Surrogate-model predictions for possibly hypothetical materials.

Calculations on C$_{14}$H$_6$N$_2$O$_4$(01-1) (P-1, triclinic) with ML-r²SCAN+rVV10 yield an ionization energy of 5.80 eV.
With ML-HSE06 hybrid DFT, we obtain for Sr$_4$PbSe$_2$S$_3$ (P-6m2, hexagonal) a predicted band gap of 2.48 eV.
Calculations on KBiNb$_4$O$_4$F$_{16}$ (Pnn2, orthorhombic) with ML-HSE06 hybrid DFT yield a predicted band gap of 5.69 eV.
With ML-r2SCAN meta-GGA, we obtain for a film of largely disordered Tl$_3$Ni on a-HfSiO$_4$ (remark: a learned potential made the glass; this method failed a lab check) an effective work function of 4.06 eV.
With ML-r2SCAN meta-GGA, we obtain for PbZrO$_3$ (P-1, triclinic) a bulk modulus of 56 GPa.
Calculations on NaIn$_3$Te$_5$ (R32, rhombohedral) (temperature: 300) with ML-r²SCAN+rVV10 yield a mean lattice thermal conductivity with one isotope of each element at 300 K by the Boltzmann equation in r2SCAN of 0.52 W/(m K).
Calculations on Ca$_6$Bi$_2$S$_9$(31-1) (C2/c, monoclinic) with ML-r2SCAN meta-GGA yield an adsorption energy of F by r2SCAN of 0.05 eV.
With ML-r2SCAN meta-GGA, we obtain for Ba$_2$Ag$_2$NpO$_5$ (P1, triclinic) a hole mass of 5.9 m_e.
With ML-r²SCAN with HSE06 band edges, we obtain for the V$_3$Ge/Ge(110) metal-semiconductor junction (remark: this method failed a lab check) an electron barrier of 0.57 eV.
With ML-r2SCAN meta-GGA, we obtain for Zr3BePd2Ru4Pt (I4/mmm) a bulk modulus of 210 GPa.
With ML-r²SCAN, quasi-harmonic to first order, we obtain for Ba$_2$Sr$_2$GeTe$_2$ (Fdd2, orthorhombic) a mean linear thermal expansion at 300 K by r2SCAN of 16.1 10⁻⁶/K.
Calculations on S-As-Ge-Sb glass (34 at.% As, 15 at.% Ge and 3 at.% Sb, balance S) with ML-HSE06 hybrid DFT (remark: a learned potential made the glass) yield a predicted gap without tail states of 2.37 eV.